* Re(0001)–AlPO4(10−12) interface: ML-r2SCAN+rVV10 (remark: this method failed a lab check) W_sep 1.04 J m-2
* Bi(0001)–Hf-terminated SrHfO3(010) interface: ML-r2SCAN+rVV10 (remark: this method failed a lab check) W_sep 0.45 J m-2
* TiN(001)–polar orthorhombic hafnia-type HfO2(100) interface: ML-r2SCAN+rVV10 (remark: this method failed a lab check) W_sep 1.60 J m-2
* Sb(0001) on CeO2(111) (fluorite structure): ML-r2SCAN+rVV10 (remark: this method failed a lab check) W_sep 0.36 J m-2